Estimated by a model fitted to DFT

| Crystal | Space group | Case | Theory | Remark | Result |
|---|---|---|---|---|---|
| β-Si3N4 | P63/m | Fe on Si's site next to Zr on Si's site | ML-predicted HSE06 | - | binding energy (positive if they attract) (Fe_Si(-2) + Zr_Si(0) → Fe_Si–Zr_Si(-2)) 0.46 eV |
| wurtzite GaN | P63mc | C on Ga's site next to interstitial Cr | estimated HSE06 | - | binding energy (positive if they attract) (C_Ga(+1) + Cr_i(+1) → C_Ga–Cr_i(+2)) 1.27 eV |
| aluminium nitride | - | complex formed by Ge incorporated on the Al sublattice and As incorporated on the N sublattice (Ge(Al)–As(N)) | ML-estimated HSE06 | shallow levels aren't counted | transition level above valence band (+3/+2) 0.04 eV |
| elemental silicon | - | complex formed by interstitial Fe and Sb on a lattice site (Fe(i)–Sb(Si)) | ML-estimated HSE06 | shallow levels aren't counted | transition level above valence band (+2/+1) 0.34 eV |
| germanium | - | complex formed by interstitial Cr and Te on a lattice site (Cr(i)–Te(Ge)) | ML-HSE06 | - | binding energy (positive if they attract) (Te_Ge(+2) + Cr_i(0) + e⁻ → Te_Ge–Cr_i(+1)) 0.49 eV |
| zircon-type hafnium orthosilicate | - | complex formed by B incorporated on the Si sublattice and As incorporated on the Si sublattice (B(Si)–As(Si)) | ML-predicted HSE06 | - | binding energy (positive if they attract) (As_Si(+1) + B_Si(0) → As_Si–B_Si(+1)) 0.12 eV |
| monoclinic HfO2 | P21/c | La on Hf's site next to interstitial F | ML-HSE06 | - | binding energy (positive if they attract) (La_Hf(-1) + F_i(-1) → La_Hf–F_i(-2)) 0.43 eV |
| disilicon dinitride oxide | No. 36 | complex formed by Ti incorporated on the Si sublattice and Ge incorporated on the Si sublattice (Ti(Si)–Ge(Si)) | ML-predicted HSE06 | - | binding energy (positive if they attract) (Ge_Si(-2) + Ti_Si(-1) → Ge_Si–Ti_Si(-3)) -0.8 eV |
| 4H-carborundum | No. 186 | complex formed by Cl incorporated on the C sublattice and Ba incorporated on the Si sublattice (Cl(C)–Ba(Si)) | surrogate HSE06 | - | binding energy (positive if they attract) (Ba_Si(-2) + Cl_C(+2) → Ba_Si–Cl_C(0)) 3.16 eV |
| rutile germanium oxide | No. 136 | complex formed by Y incorporated on the Ge sublattice and Nb incorporated on the Ge sublattice (Y(Ge)–Nb(Ge)) | ML-estimated HSE06 | - | binding energy (positive if they attract) (Fermi level at the valence band's top) 0.18 eV |
| CaF2 | Fm-3m | Be migration by the vacancy mechanism, fluorite-type, on Ca's site, paired with a vacancy of Ca, charge -2 | ML-predicted HSE06 | - | migration barrier 1.31 eV |
| bixbyite indium sesquioxide | - | complex formed by interstitial O and P incorporated on the In sublattice (O(i)–P(In)) | ML-estimated HSE06 | - | binding energy (positive if they attract) (between neutral defects) 2.6 eV |